1. KTaO3/SrHfxSn1−xO3 (x = 0.25) interface (substrate: PrAlO3(001)): an ML model of a dielectric-dependent hybrid + SOC (remark: this method failed a lab check) conduction-band edge of SrHf0.25Sn0.75O3 above that of KTaO3 1.63 eV